These calculated values have been blurred a little, so none is exact

At the approximate HSE level, a vacancy of Hf next to interstitial Li in monoclinic HfO2 (space group P21/c) (remark: the host may rearrange around v_Hf–Li_i(+2); a lower state of v_Hf–Li_i(+2) may be missing; v_Hf(+1) can rearrange into a lower defect; the host may rearrange around v_Hf(+1); a lower state of v_Hf(+1) may be missing) shows an association energy ((V_Hf-Liᵢ) (q = +2) from V_Hf (q = +1) + Liᵢ (q = +1), energy released on pairing) of 1.66 eV. According to approximate HSE, the magnesium–scandium complex (Mg_Ga–Sc_Ga) in wurtzite gallium(III) nitride has an association energy ((Mg_Ga-Sc_Ga) (q = 0) from Mg_Ga (q = 0) + Sc_Ga (q = 0), energy released on pairing) of 0 eV. At the approximate HSE level, the sodium–yttrium complex (Na_Ca–Y_Ca) in CaF₂ (calcium difluoride) (space group Fm3̄m, cubic) shows an association energy (Fermi level at the host's own trapped hole's level, energy released on pairing) of -0.04 eV. According to approximate HSE, P on Si's site next to interstitial H in HfSiO4 (space group I41/amd) has an association energy ((P_Si-Hᵢ) (q = +2) from P_Si (q = +1) + Hᵢ (q = +1), energy released on pairing) of -0.37 eV. According to approximate HSE, the germanium–zirconium complex (Ge_Al–Zr_Al) in wurtzite aluminium nitride (space group P6₃mc, hexagonal) has an association energy ((Ge_Al-Zr_Al) (q = -1) from Ge_Al (q = -1) + Zr_Al (q = 0), energy released on pairing) of 1.43 eV. At the approximate HSE level, the sulfur–silicon complex (S_As–Si_As) in zinc-blende gallium(III) arsenide (space group F4̄3m, cubic) shows an association energy (EF at the VBM, energy released on pairing) of 0.3 eV. According to approximate HSE, the vacancy–hydrogen complex (V_Si–Hᵢ) in α-quartz silicon dioxide has an association energy (neutral pair from neutral constituents, energy released on pairing) of 5.24 eV. According to approximate HSE, the calcium–vacancy complex (Ca_Al–V_Al) in sapphire (aluminium oxide) (remark: Ca_Al–v_Al can rearrange into a lower defect; v_Al can rearrange into a lower defect) has an association energy ((Ca_Al-V_Al) (q = -3) from Ca_Al (q = -1) + V_Al (q = -2), energy released on pairing) of -0.05 eV. According to approximate HSE, the aluminum–copper complex (Al_Zn–Cu_Zn) in wurtzite zinc(II) oxide (space group P6₃mc, hexagonal) has an association energy (neutral pair from neutral constituents, energy released on pairing) of -0.03 eV. At the approximate HSE level, the carbon–carbon complex (C_B–C_B) in h-boron nitride shows an association energy (neutral pair from neutral constituents, energy released on pairing) of 0.38 eV. At the approximate HSE level, the calcium–vacancy complex (Ca_Ga–V_Ga) in monoclinic gallia (remark: Ca_Ga–v_Ga(+3) can rearrange into a lower defect; the host may rearrange around Ca_Ga–v_Ga(+3); Ca_Ga–v_Ga can rearrange into a lower defect; v_Ga(+2) can rearrange into a lower defect; the host may rearrange around v_Ga(+2); v_Ga can rearrange into a lower defect) shows an association energy (Fermi level at the host's own trapped hole's level, energy released on pairing) of 1.12 eV. According to approximate HSE, Se on Si's site next to interstitial N in diamond cubic Si (space group Fd-3m) has an association energy ((Se_Si-Nᵢ) (q = +1) from Se_Si (q = +1) + Nᵢ (q = 0), energy released on pairing) of 2.04 eV.